| Compound | Symmetry | Method | Formation energy [eV/atom] |
|---|---|---|---|
| La₂Al₃Cr₉Ga₂Ni₄₀ | I4mm, no. 107 | ML-r2SCAN meta-GGA | -0.14 |